# Approximate values from a learned model for possibly hypothetical materials (not first-principles results)

compound  symmetry  functional  result
Bi2NiCrO6  R3  ML-r2SCAN  predicted band gap with spin-orbit coupling 0.1 eV
orthorhombic Cu$_2$Ni$_4$Pd$_6$Th$_3$  Imm2, #44  ML-r2SCAN  reflectance (633 nm) 57 %
hexagonal Ge$_3$K$_2$O$_9$Ti  P6$_3$/m, #176  ML-r2SCAN + SOC  valence spin splitting 0.0 meV
monoclinic ordered NaMn$_2$I$_{2.25}$BrCl$_{1.75}$  C2/m, #12  ML-r2SCAN+U+rVV10 shifted to the HSE06 gap  direct absorption at 589 nm 0 per μm
triclinic C$_6$H$_{12}$PtO$_{14}$P$_2$  P$\bar{1}$, #2  ML-r2SCAN+U+rVV10  elastic constant (C13) 17 GPa
monoclinic Nb$_{12}$O$_{33}$W  C2, #5  ML-r2SCAN  largest longitudinal d 7 pC/N
triclinic Ni$_3$Pd$_{20}$RhTe$_4$  P$\bar{1}$, #2  ML-r2SCAN  interband ε2 (0.5 eV) 101
Sc4Co3In  P4/mmm  ML-r2SCAN  volume 17 Å³ per atom